# Neural-network predictions for materials that may not exist (not calculations)

Dy4Mg2Si3As3S11 (P-1) was studied in an ML model of an optimally tuned hybrid with spin-orbit coupling (remark: 4f levels left out), where its predicted E_gap equals 1.44 eV.
CsMoH2Br8 (P-1) was studied in ML-hybrid DFT (HSE06), where its predicted E_gap equals 0.94 eV.
RbKHgO2 (C2/m) was studied in ML-hybrid DFT (HSE06), where its predicted E_gap equals 3.25 eV.
Within ML-hybrid DFT (HSE06), SrSn2Se3 (Imm2) is found to have a predicted E_gap of 0.60 eV.
Ca14Al3Sn7O33 (Pnma) was studied in ML-hybrid DFT (HSE06), where its predicted E_gap equals 0.00 eV.
Within ML-hybrid DFT (HSE06), Eu(OH3)2(BH4)2 (Pbcn) is found to have a predicted E_gap of 3.48 eV.
K2CuP (Cmcm) was studied in ML-hybrid DFT (HSE06), where its predicted E_gap equals 1.86 eV.
Si14H10ClF3O4 (Cmc21) was studied in ML-hybrid DFT (HSE06), where its predicted E_gap equals 3.23 eV.
Ba7GeMo8C24 (P1) was studied in ML-hybrid DFT (HSE06), where its predicted E_gap equals 0.04 eV.
Y2ZrGaO6 (P1) was studied in ML-hybrid DFT (HSE06), where its predicted E_gap equals 3.45 eV.
Within ML-HSE06+D3, SnSbSe (Pnna) is found to have a predicted E_gap of 1.43 eV.
Within ML-hybrid DFT (HSE06), SReN2 (I-42d) is found to have a predicted E_gap of 0.00 eV.